# Learned estimates of DFT results for real and hypothetical materials

We ran an ML model of a dielectric-dependent hybrid + spin-orbit coupling on the interface of SrZr0.5Ti0.5O3 with KTaO3, coherently strained to (001)-oriented KNbO3 (remark: this method failed a lab check) and found that its hole barrier from the first layer into the second is 0.0 eV. When the interface of β-Al0.5In0.5GaO3 with β-Al0.75In0.25GaO3, coherently strained to (−201)-oriented β-Al0.75In0.25GaO3 is calculated with an ML model of a dielectric-dependent hybrid + spin-orbit coupling (remark: this method failed a lab check), the hole barrier from the first layer into the second is 0.4 eV. When the interface of PbSnO3 with BiAlO3, coherently strained to (001)-oriented LaScO3 is calculated with an ML model of a dielectric-dependent hybrid + spin-orbit coupling (remark: this method failed a lab check), the hole barrier from the first layer into the second is 0.0 eV. We ran an ML model of a dielectric-dependent hybrid + spin-orbit coupling on the interface of CaHf0.25Sn0.75O3 with LaScO3, coherently strained to (001)-oriented KTaO3 (remark: this method failed a lab check) and found that its hole barrier from the first layer into the second is -0.8 eV. When the interface of KTaO3 with YSc0.25In0.75O3, coherently strained to (001)-oriented AgTa0.25Nb0.75O3 is calculated with an ML model of a dielectric-dependent hybrid + spin-orbit coupling (remark: this method failed a lab check), the hole barrier from the first layer into the second is -0.2 eV. When the interface of NaTaO3 with NaSbO3, coherently strained to (001)-oriented La0.5Y0.5AlO3 is calculated with an ML model of a dielectric-dependent hybrid + spin-orbit coupling (remark: this method failed a lab check), the hole barrier from the first layer into the second is 0.6 eV. We ran an ML model of a dielectric-dependent hybrid + spin-orbit coupling on the interface of K0.5Ag0.5SbO3 with NaTaO3, coherently strained to (001)-oriented CaZrO3 (remark: this method failed a lab check) and found that its hole barrier from the first layer into the second is 0.6 eV. We ran an ML model of a dielectric-dependent hybrid + spin-orbit coupling on the interface of KTa0.5Nb0.5O3 with Ba0.5Ca0.5TiO3, coherently strained to (001)-oriented YLuO3 (remark: this method failed a lab check) and found that its hole barrier from the first layer into the second is -0.1 eV. We ran an ML model of a dielectric-dependent hybrid + spin-orbit coupling on the interface of β-In0.25Ga1.75O3 with β-Al1.25Ga0.75O3, coherently strained to (−201)-oriented β-Al1.25In0.25Ga0.5O3 (remark: this method failed a lab check) and found that its hole barrier from the first layer into the second is 0.5 eV. When the interface of β-In0.5Ga1.5O3 with β-Ga2O3, coherently strained to (−201)-oriented β-Al0.5In0.5GaO3 is calculated with an ML model of a dielectric-dependent hybrid + spin-orbit coupling (remark: this method failed a lab check), the hole barrier from the first layer into the second is 0.2 eV. When β-Al0.75In0.5Ga0.75O3/β-AlIn0.25Ga0.75O3 on β-Ga2O3(−201) is calculated with an ML model of a dielectric-dependent hybrid + spin-orbit coupling (remark: this method failed a lab check), the hole barrier from the first layer into the second is 0.4 eV. When the interface of Y0.5Bi0.5GaO3 with BiAlO3, coherently strained to (001)-oriented La0.5Y0.5ScO3 is calculated with an ML model of a dielectric-dependent hybrid + spin-orbit coupling (remark: this method failed a lab check), the hole barrier from the first layer into the second is 0.2 eV. When the interface of CaSnO3 with Ba0.5Sr0.5HfO3, coherently strained to (001)-oriented K0.5Na0.5NbO3 is calculated with an ML model of a dielectric-dependent hybrid + spin-orbit coupling (remark: this method failed a lab check), the hole barrier from the first layer into the second is -0.4 eV. When the interface of Y0.5Bi0.5Ga0.25Lu0.75O3 with AgNbO3, coherently strained to (001)-oriented NdGaO3 is calculated with an ML model of a dielectric-dependent hybrid + spin-orbit coupling (remark: this method failed a lab check), the hole barrier from the first layer into the second is 0.3 eV. We ran an ML model of a dielectric-dependent hybrid + spin-orbit coupling on the interface of β-Al1.5In0.5O3 with β-Al0.5Ga1.5O3, coherently strained to (−201)-oriented β-Al0.25In0.25Ga1.5O3 (remark: this method failed a lab check) and found that its hole barrier from the first layer into the second is -0.1 eV. We ran an ML model of a dielectric-dependent hybrid + spin-orbit coupling on the interface of LaLuO3 with La0.5Bi0.5In0.5Y0.5O3, coherently strained to (001)-oriented PbSnO3 (remark: this method failed a lab check) and found that its hole barrier from the first layer into the second is -0.3 eV.